Estimates for ideal, clean interfaces

formula; functional; remark; work of separation [J/m²]
film of body-centered cubic Na (110) on trigonal Ge2As2Te5 (0001); estimated r2SCAN+rVV10; this method failed a lab check: work of separation; 1.25
film of tetragonal CoGa3 (111) on rhombohedral KDyS2 (10-14); estimated r2SCAN+rVV10; this method failed a lab check: work of separation; 0.86
P63/mmc V2AlC(0001) on P63/mcm Hf5Si3(0001); estimated r2SCAN+rVV10; -; 4.62
film of hexagonal Zr (0001) on trigonal IrGe4 (10-10); estimated r2SCAN+rVV10; -; 3.58
film of trigonal La2O3 (01-11) on rhombohedral NaLuS2 (0001); estimated r2SCAN+rVV10; -; 0.6
F-43m BeTe(110) on I-42d ZnSnP2(110); estimated r2SCAN+rVV10; -; 1.52
film of orthorhombic Ba5Sb4 (100) on rhombohedral RbLaSe2 (10-14); estimated r2SCAN+rVV10; -; 0.53
film of tetragonal NbAs (001) on cubic LiBr (100); estimated r2SCAN+rVV10; this method failed a lab check: work of separation; 0.93
Cmcm TiSi2(010) on R-3m Bi2Se3(0001); estimated r2SCAN+rVV10; this method failed a lab check: work of separation; 1.32
P21/c XeF4(10-2) on P-4m2 InGaP2(001) [zincblende (100)]; estimated r2SCAN+rVV10; -; 1.67
B-terminated MgB2 (10−14) (aluminium diboride type) with a Ca (001) overlayer; estimated r2SCAN+rVV10; this method has passed no lab check, and failed one on pairs that react; 1.92
film of L12 ScRh3 (111) on cubic MgAg (100); estimated r2SCAN+rVV10; -; 2.79
film of orthorhombic CaTiO3 (100) on rhombohedral GeTe (11-20); estimated r2SCAN+rVV10; -; 0.51
film of tetragonal Mo5Si3 (101) on rhombohedral Zr3O (10-11); estimated r2SCAN+rVV10; -; 3.74
film of monoclinic CoGe (110) on hexagonal Ru (10-11); estimated r2SCAN+rVV10; -; 4.46
film of L12 TmIn3 (111) on tetragonal TaP (001); estimated r2SCAN+rVV10; -; 3.38